# Learned estimates of DFT results for real and hypothetical materials

Within ML-r2SCAN+rVV10, Ca4Ta6O19 in I23, #197 is found to have an enthalpy of formation of -3.25 eV/atom.
Within ML-r2SCAN+rVV10, 1L BiOBr supported on VS2 is found to have an unrelaxed work of separation W_sep of 0.25 J m-2.
Within ML-r2SCAN+rVV10, the rock salt-structured VC(110)–Li(110) interface (remark: this method failed a lab check) is found to have an ideal work of separation (W_sep) of 2.90 J m-2.
Within ML-HSE06 + SOC, the InP/Hg0.5Mg0.5S0.875Se0.125 interface (substrate: InP(001)) (remark: this method failed a lab check) is found to have a conduction band offset Ec(second layer) − Ec(first layer) of -0.26 eV.
the LaScO3/LaGaO3 interface (substrate: SrTiO3(001)) was studied in an ML model of a dielectric-dependent hybrid + SOC (remark: this method failed a lab check), where its valence band offset Ev(first layer) − Ev(second layer) equals 0.14 eV.
the PtZn/HfSiO4 interface was studied in ML-r2SCAN (remark: a learned potential made the glass), where its unrelaxed work of separation equals 0.81 J m-2.
the SiGe (Ge content 37.5%)/AlSb interface (substrate: GaAs0.8125P0.1875(001)) was studied in ML-HSE06 + SOC (remark: this method failed a lab check), where its valence band offset Ev(first layer) − Ev(second layer) equals -0.57 eV.
Substitutional N on the O site in ThOSe in P4/nmm, #129 was studied in ML-r2SCAN with HSE06 band edges (remark: further charges may be stable), where its (-/0) charge transition level above the VBM equals 0.00 eV.
amorphous Si65Al35 oxynitride with 34% N was studied in ML-HSE06 (remark: a learned potential made the glass), where its predicted band gap (tail states included) equals 4.60 eV.
ZrAu in Pnma was studied in ML-PBEsol, where its predicted Eg equals 0.00 eV.
Within ML-r2SCAN with HSE06 band edges, the PtSn4/AlN(000-1) metal-semiconductor junction (remark: this method failed a lab check) is found to have an electron barrier height of 2.94 eV.
Within ML-r2SCAN with HSE06 band edges, substitutional Pt on the Al site in Al4SiO8 in C2/m, #12 (remark: further charges may be stable) is found to have a (-/0) charge transition level above the VBM of 4.19 eV.
The (101) surface of Cu2MgMnS4 in I-42m was studied in ML-r2SCAN+rVV10, where its surface energy γ equals 0.73 J m-2.
Within ML-r2SCAN, Fe5Y3O12 in C2/m, #12 (remark: without LO-TO splitting) is found to have a highest phonon wavenumber at q = 0 (without LO–TO splitting) of 702 cm-1.
Within ML-r2SCAN, the (001) surface of Hf3Ru2OsGe3 in P2/m is found to have a surface energy γ of 2.04 J m-2.
Within ML-r2SCAN, glassy Si15.8Te9.3Nb7.1O67.8 (remark: a learned potential made the glass) is found to have a static relative permittivity εr of 10.4.
A (01-12)-oriented surface of barysilite-type Pb3Si2O7 (from the bulk band edges) was studied in ML-HSE06, where its VBM depth below vacuum equals 6.26 eV.
Within ML-r2SCAN, the (0001) surface of Sc2TiSnO6 in P-3 (from the bulk band edges) is found to have a VBM depth below vacuum of 5.14 eV.
A (101)-oriented surface of Mg2HgSe3 in I-4m2, #119 was studied in an ML model of the study of adsorption in HSE06+D4 (starting from r2SCAN's structures), where its hydrogen adsorption energy E_ads at the HSE06-D4 level equals 1.06 eV.
Co2Ni5Ge in P4/mmm, #123 was studied in ML-r2SCAN, where its G equals 89 GPa.
glassy Si28.7Ti4.2Sc2.1O57.2N7.8 was studied in ML-r2SCAN (remark: a learned potential made the glass), where its predicted band gap (tail states included) equals 2.54 eV.
P on Cr's site in TiCrFeAl in F-43m was studied in ML-r2SCAN with HSE06 band edges (remark: further charges may be stable), where its (-/0) charge transition level above the VBM equals 1.15 eV.
Within ML-r2SCAN, LiGa3GeBiSb in P3m1, #156 is found to have an enthalpy of formation of -0.19 eV/atom.
BaLaAgTe2S in Cmcm, #63 (at T = 300 K) was studied in ML-r2SCAN+rVV10, where its kL (no isotope scattering) equals 1.77 W/(m K).